Predictions of a model fitted to DFT for possibly hypothetical materials:

According to ML-DFT-r2SCAN, the PbTi2O5 (111) surface in Pmmn (from the bulk band edges) has an ionisation energy of 6.01 eV.
At the ML-r²SCAN+U+rVV10 and HSE06 level, TlCl3 in R-3 shows an electronic contribution to the dielectric constant of 3.78.
At the ML-DFT-r2SCAN level, the Zn2AsBr (010) surface in Pna21 shows an E_surf of 0.31 J/m².
At the ML-DFT-r2SCAN level, Y6As2PS3 in C2/m (remark: without LO-TO splitting) shows a highest optical phonon frequency at Γ of 296 1/cm.
At the ML-r²SCAN+rVV10 level, amorphous Sc62Si24Ni14 oxide (remark: a learned potential made the glass) shows a mass density of 3.61 g/cm³.
At the ML-r²SCAN+U level, Ba2Ga6O11 in P21/m shows an incompressibility of 106 GPa.
According to ML-DFT-HSE06, NaAuInGaO4 in P2/m has an estimated VBM–CBM gap of 1.70 eV.
At the ML-DFT-r2SCAN level, the Nb2SnB3 (010) surface in Immm shows an E_surf of 0.48 J/m².
According to ML-r²SCAN and r²SCAN+rVV10, Rb3AuTe in P21/m has a static k value of 7.7.
According to ML-RPBE, the Y3Ga2Si (010) surface in Cmcm has an Ead of N using RPBE of -0.99 eV.
At the ML-r²SCAN on a learned potential's paths level, Ba vacancy diffusion in CsBaYWO6 in F-43m (ion charge: 4, path: the easiest) shows an Em of 4.13 eV.
At the ML-DFT-r2SCAN level, RbFeHfO4 in P-421m shows an incompressibility of 66 GPa.